Properties predicted by machine learning for materials that may not exist (not first-principles results).

Cs3Rb3CdS4 (P63mc) by ML-r2SCAN and r2SCAN+rVV10 → electronic permittivity 3.57